Output of a DFT surrogate for known or invented materials (not calculations):

We ran ML-HSE06 on trigonal V2Fe4Mo2O17 [No. 164] and found that its ε∞ is 4.12.